# Estimates from a network trained on simulations for real and hypothetical materials

| Compound | Symmetry | Method | Estimated E_gap [eV] |
|---|---|---|---|
| monoclinic CsFe2P6O18 | No. 12 | ML-DFT-HSE06 | 0.23 |
| orthorhombic K2TiTe3 | No. 36 | ML-GW (G₀W₀@r2SCAN) | 1.73 |